Estimated by a model fitted to DFT

Calculations on the (Ti_Hf + P_Hf) complex in monoclinic HfO₂ with ML-estimated hybrid DFT (HSE06) (remark: shallow levels aren't counted) yield a transition level above valence band (+1/0) of 3.58 eV. Calculations on S on C's site next to Sb on Si's site in 3C-SiC (space group F-43m) with ML-hybrid DFT (HSE06) (remark: shallow levels aren't counted) yield a transition level above valence band (+3/+2) of 1.62 eV. With estimated hybrid DFT (HSE06), we obtain for the (V_Ga + La_Ga) complex in zinc-blende GaAs (remark: shallow levels aren't counted) a transition level above valence band (-1/-2) of 0.61 eV. With ML-hybrid DFT (HSE06), we obtain for Hf on Al's site next to Se on O's site in α-Al2O3 (space group R-3c) (remark: shallow levels aren't counted) a transition level above valence band (-1/-2) of 7.91 eV. With ML-predicted hybrid DFT (HSE06), we obtain for the (Mnᵢ + Sc_B) complex in h-BN (space group P6₃/mmc) (remark: shallow levels aren't counted) a transition level above valence band (0/-1) of 4.98 eV. With surrogate hybrid DFT (HSE06), we obtain for a vacancy of O next to interstitial Co in beta-Ga2O3 (space group C2/m) (remark: shallow levels aren't counted) a transition level above valence band (+2/+1) of 2.59 eV. With estimated hybrid DFT (HSE06), we obtain for Al on Si's site next to Ga on Si's site in beta-Si3N4 (space group P63/m) (remark: shallow levels aren't counted) a transition level above valence band (0/-1) of 0.65 eV. Calculations on the (Si_Ti + Se_O) complex in anatase TiO₂ (space group I4₁/amd) with ML-estimated hybrid DFT (HSE06) (remark: shallow levels aren't counted) yield a transition level above valence band (+8/+6) of 0.92 eV. With ML-hybrid DFT (HSE06), we obtain for In on Si's site next to N on O's site in Si2N2O (space group Cmc21) (remark: shallow levels aren't counted) a transition level above valence band (0/-1) of 1.79 eV. Calculations on Ga on O's site next to interstitial Li in wurtzite ZnO (space group P63mc) with ML-hybrid DFT (HSE06) (remark: shallow levels aren't counted) yield a transition level above valence band (+2/0) of 1.31 eV. With surrogate hybrid DFT (HSE06), we obtain for the (C_Be + B_Be) complex in wurtzite BeO (remark: shallow levels aren't counted) a transition level above valence band (+3/+1) of 4.21 eV. Calculations on the (Zn_Si + Au_Si) complex in diamond cubic Si (space group Fd3̄m) with estimated hybrid DFT (HSE06) (remark: shallow levels aren't counted) yield a transition level above valence band (+1/0) of 0.14 eV. Calculations on the (Kᵢ + Ge_Sr) complex in tetragonal SrTiO₃ (space group I4/mcm) with ML-predicted hybrid DFT (HSE06) (remark: shallow levels aren't counted) yield a transition level above valence band (+1/-1) of 3.25 eV. With surrogate hybrid DFT (HSE06), we obtain for P on Hf's site next to S on O's site in HfZrO4 (space group Pc) (an ordered alloy) (remark: shallow levels aren't counted) a transition level above valence band (+7/+5) of 0.86 eV. Calculations on Ni on Mo's site next to a vacancy of S in 2H-MoS2 (space group P63/mmc) with estimated hybrid DFT (HSE06) (remark: shallow levels aren't counted) yield a transition level above valence band (0/-1) of 0.41 eV. Calculations on the (Hf_La + Cl_O) complex in hexagonal La₂O₃ (space group P3̄m1) with ML-hybrid DFT (HSE06) (remark: shallow levels aren't counted) yield a transition level above valence band (-1/-2) of 5.13 eV. With surrogate hybrid DFT (HSE06), we obtain for the (Fᵢ + Cu_Si) complex in α-quartz SiO₂ (remark: shallow levels aren't counted) a transition level above valence band (-1/-2) of 3.22 eV. Calculations on Nb on Al's site next to interstitial H in wurtzite AlN (space group P63mc) with estimated hybrid DFT (HSE06) (remark: shallow levels aren't counted) yield a transition level above valence band (+1/0) of 3.76 eV. Calculations on Ga on Y's site next to Si on O's site in cubic Y2O3 (space group Ia-3) with ML-hybrid DFT (HSE06) (remark: shallow levels aren't counted) yield a transition level above valence band (0/-1) of 3.6 eV. With ML-predicted hybrid DFT (HSE06), we obtain for the (Mo_W + C_S) complex in tungstenite (WS₂) (space group P6₃/mmc) (remark: shallow levels aren't counted) a transition level above valence band (0/-1) of 0.54 eV. With ML-estimated hybrid DFT (HSE06), we obtain for the (W_Zr + Cd_Zr) complex in baddeleyite (ZrO₂) (remark: shallow levels aren't counted) a transition level above valence band (-2/-3) of 5.15 eV. With estimated hybrid DFT (HSE06), we obtain for the (Be_In + Be_In) complex in cubic In₂O₃ (remark: shallow levels aren't counted) a transition level above valence band (+2/+1) of 0.74 eV. Calculations on Br on O's site next to N on O's site in rutile SnO2 (space group P42/mnm) with ML-estimated hybrid DFT (HSE06) (remark: shallow levels aren't counted) yield a transition level above valence band (+1/0) of 1.9 eV. Calculations on the (Ti_Zn + Al_Zn) complex in zinc-blende ZnTe with estimated hybrid DFT (HSE06) (remark: shallow levels aren't counted) yield a transition level above valence band (+1/0) of 1.91 eV. With estimated hybrid DFT (HSE06), we obtain for the (Bi_Ge + Au_Ge) complex in diamond-cubic Ge (space group Fd3̄m) (remark: shallow levels aren't counted) a transition level above valence band (-1/-2) of 0.71 eV. Calculations on the (Crᵢ + Mo_W) complex in 2H-WSe₂ (space group P6₃/mmc) with ML-estimated hybrid DFT (HSE06) (remark: shallow levels aren't counted) yield a transition level above valence band (+1/0) of 1.3 eV. Calculations on the (V_O + Ba_La) complex in rhombohedral LaAlO₃ with ML-estimated hybrid DFT (HSE06) (remark: shallow levels aren't counted) yield a transition level above valence band (0/-1) of 4.12 eV. With ML-hybrid DFT (HSE06), we obtain for the (Ca_In + Al_Zn) complex in InGaZnO₄ (space group P2/m) (compositionally ordered alloy) (remark: shallow levels aren't counted) a transition level above valence band (+1/0) of 0.14 eV. With estimated hybrid DFT (HSE06), we obtain for the (V_N + Cl_N) complex in wurtzite GaN (remark: shallow levels aren't counted) a transition level above valence band (+2/+1) of 2.24 eV.